# ML estimates for materials that may not exist (not calculations)

Within ML-HSE06+SOC, InAs0.875Sb0.125/AlSb on InAs0.8125P0.1875(110) (remark: this method failed a lab check) is found to have a conduction band step from InAs₀.₈₇₅Sb₀.₁₂₅ to AlSb of 1.19 eV.
Within ML-r2SCAN meta-GGA, La₂Sr₂Zn (space group No. 139) is found to have a formation energy from the elements of -0.07 eV per atom.
the BCe₂Ga₄Rh₂(112) surface (space group No. 123) was studied in ML-r2SCAN meta-GGA, where its work function equals 3.67 eV.
Within ML-r2SCAN meta-GGA, Ba(NH3)(InH4)2 (space group Pnma) is found to have a predicted bandgap energy of 3.53 eV.
Within an ML model of the study of a defect (r2SCAN+rVV10, against HSE06's band edges), the Nb interstitial (Nbᵢ) in AgAlMg₂Te₄ (space group No. 121) (remark: further charges may be stable) is found to have a ΔEf of the defect at midgap under optimal growth conditions for its formation of 3.14 eV.
Within ML-r2SCAN meta-GGA, Sc5MgAu4 (space group P4/mmm) is found to have a free-carrier plasma frequency of 4.43 eV.
Ca3Mn11Ge2O24 (space group Cmcm) was studied in ML-r2SCAN, with HSE06's ε∞, where its ε(0) equals 13.6.
Within ML-r2SCAN meta-GGA, BaLuO₆TiY (space group No. 7) (remark: without LO-TO splitting) is found to have a highest optical phonon frequency at Γ of 735 cm⁻¹.
Within ML-r2SCAN+U, Mn₂O₅P (space group No. 141) (remark: without LO-TO splitting) is found to have a highest optical phonon frequency at Γ of 1072 cm⁻¹.
Within ML-r2SCAN+rVV10, monolayer Sb2Te3 on Td-WTe2 is found to have an unrelaxed work of separation W_sep of 0.26 J m⁻².
amorphous Te₀.₆₃Zn₀.₃₇O₁.₆₃ was studied in ML-r2SCAN meta-GGA (remark: a learned potential made the glass), where its static k value equals 17.3.
Within ML-r2SCAN+U, NiO₈Sr₄V (space group No. 148) (at T = 300 K) is found to have a lattice thermal conductivity κ_pure of isotopically pure material of 3.3 W m-1 K-1.
Ag₂As₂Sr (space group No. 139) was studied in ML-r2SCAN meta-GGA, where its intrinsic resistivity at 300 K equals 48 μΩ-cm.
Within ML-r2SCAN meta-GGA, a neutral Ti vacancy in SrScAlTiO6 (space group Pc) (Ti-rich) is found to have a defect formation enthalpy ΔHf of 14.63 eV.
Within ML-r2SCAN, quasi-harmonic to first order, AlO₂Tl (space group No. 166) is found to have a mean linear thermal expansion coefficient at 300 K from r2SCAN of 11.4 10⁻⁶/K.
amorphous Zn65Ag19Hf16 oxide was studied in ML-r2SCAN+rVV10 (remark: a learned potential made the glass), where its density equals 6.90 g cm⁻³.
LiCaReF6 (space group P-31c) was studied in ML-r2SCAN+U (remark: without LO-TO splitting), where its highest optical phonon frequency at Γ equals 601 cm⁻¹.
Within ML-r2SCAN+rVV10, Cs2NdPbSb2 (space group P-1) is found to have an electron effective mass m* of 1.01 mₑ.
A neutral O vacancy (VO) in Ag₂O₇Ru₂ (space group No. 15) (O-rich) was studied in ML-r2SCAN meta-GGA, where its defect formation enthalpy ΔHf equals 1.06 eV.
Within ML-HSE06+SOC, the Cd₀.₆₈₇₅Zn₀.₃₁₂₅Te/Mg₀.₄₃₇₅Hg₀.₅₆₂₅Te heterojunction (substrate: CdTe(001)) (remark: this method failed a lab check) is found to have a conduction band step from Zn₀.₃₁₂₅Cd₀.₆₈₇₅Te to Hg₀.₅₆₂₅Mg₀.₄₃₇₅Te of -0.38 eV.
the Mo₆Se₈Sn Chevrel phase(0001) surface was studied in ML-DFT (PBEsol), where its work function equals 4.87 eV.
Within ML-r2SCAN meta-GGA, Ca₂H₂O (space group No. 14) is found to have a K0 of 54 GPa.
Within ML-r2SCAN+rVV10, AgCuPO4 (space group C2/m) is found to have a formation energy from the elements of -1.51 eV per atom.
Within ML-r2SCAN meta-GGA, the Be₄Cd₁₁HgTe₁₆(102) surface (space group No. 121) is found to have an E_surf of 0.27 J m⁻².
the Cs₂SnZn(211) surface (space group No. 84) was studied in ML-r2SCAN meta-GGA, where its ionisation energy equals 2.01 eV.
Within ML-r2SCAN+rVV10 with HSE06 band edges, the TiO₂(112) [I4₁/amd]/Ge(100) heterointerface, fit 2 is found to have a valence band step from Ge to TiO₂ of -3.41 eV.
Within ML-r2SCAN with hybrid band edges, Ge covered by a-Sn₀.₆Dy₀.₄O₁.₅₄N₀.₁₇ (remark: a learned potential made the glass; this method failed a lab check; 4f levels left out) is found to have a conduction-band offset ΔEc (Sn₀.₆Dy₀.₄O₁.₅₄N₀.₁₇ minus Ge) of 0.41 eV.
Within ML-r2SCAN with HSE06 band edges, Tb at the Cd position (TbCd) in Cd₂GeP₄Si (space group No. 82) (growth conditions giving the lowest defect formation energy) (remark: further charges may be stable) is found to have an energy of defect formation with the Fermi level at the gap centre of 1.70 eV.
The (001) surface of Co8As (space group I4/mmm) was studied in an ML model of the study of adsorption in HSE06+D4 (starting from r2SCAN's structures), where its E_ads of CO (HSE06+D4) equals -1.56 eV.
Within ML-HSE06 hybrid DFT, CaF₁₂W₂ (space group No. 115) is found to have an electronic part of the relative permittivity (εel) of 2.10.
Within ML-r2SCAN+rVV10, the Ba₂HgS₅Th(401) surface (space group No. 36) (from the bulk band edges) is found to have an ionisation energy of 5.51 eV.
Bi₈Ce₇Pd₈Y (space group No. 216) was studied in ML-HSE06 hybrid DFT, where its predicted bandgap energy equals 0.16 eV.